Estimates for ideal, clean interfaces

{"compound": "tetragonal TiGa3 (101) grown on cubic Rh (100)", "method": "surrogate r2SCAN+rVV10", "interface separation energy [J m-2]": 4.7}